Estimates, from a fitted model

# ML-estimated modulus of elasticity [GPa]; ML-estimated thermal conductivity [W/(m K)]; ML-estimated bulk modulus [GPa]
YAgGe is 140, 2.4, 93
Zr4HfO4N is 280, 14, 203
MgVTe4 is 39, 1.0, 31.9
Ti0.94V0.06C is 460, 33, 246
Dy5Rh5Al12Mn4Si6 is 190, 4.4, 129
Au3Ni is 100, 90, 171
Zn5Ni4Pt is 160, 120, 154
Pt0.89Rh0.11 is 190, 53, 271
MgPtSb is 100, 48, 110
LiCuPS4 is 38, 1.9, 31.0
NbTa4N5 is 539, 57, 348
HfNiSb is 160, 11, 131
Ba0.8Li0.2 is 14, 10, 9.4
Ti0.23W0.77C is 550, 41, 372
CoCl4O7 is 33, 2.3, 21.2
LiInSi is 90, 8, 54
tetragonal Al4Cr5Fe (P4/mmm, #123) is 200, 9, 134
Ta0.54Fe0.285Co0.015Al0.16 is 250, 8, 216
B6Pt is 320, 34, 232
CCu0.0432Ta0.38Ti0.4968V0.08 is 470, 19, 278
V2Se5 is 51, 1.7, 43.7
Fe2Ho2Lu2O21Si6 is 180, 4.8, 162
cubic Er2Ir1.7Ru0.3O7 (Fd-3m, #227) is 200, 3.6, 200
ReAu2 is 200, 41, 214